A fitted model's guesses for possibly hypothetical materials (not simulated directly):

[ML-r²SCAN] amorphous strontium oxynitride (N/(N+O) = 0.4) (remark: a learned potential made the glass): static dielectric constant = 16
[ML-r²SCAN] amorphous Y46Cr40Ti14 oxide (remark: a learned potential made the glass): static dielectric constant = 18